Surrogate-model predictions

crystal  theory  remark  result
I-42m Cu2ZnGeSe4(001) on Fm-3m CaO(100)  surrogate r2SCAN+rVV10  -  work per unit area to separate the interface into two free surfaces 0.78 J/m2
Hf(0001)/Ta-terminated ε-Fe2N-structured Ta2N(10−11) stack  surrogate r2SCAN+rVV10  this method has passed no lab check, and failed one on pairs that react  reversible work per unit area to separate the interface into two free surfaces 4.47 J/m2
cubic Nb3Sn(100) deposited on CsCl-type ErMg(100)  surrogate r2SCAN+rVV10  -  work per unit area to separate the interface into two free surfaces 3.01 J/m2
Al(001)/ruthenium diboride-structured RuB2(110) stack  surrogate r2SCAN+rVV10  this method has passed no lab check, and failed one on pairs that react  reversible work per unit area to separate the interface into two free surfaces 2.94 J/m2